Machine-learning estimates, not calculations

According to surrogate r2SCAN+rVV10, Fe (110) bonded to ZrSi (210) (FeB structure) (remark: this method has passed no lab check, and failed one on pairs that react) has an interfacial work of separation of 3.66 J/m².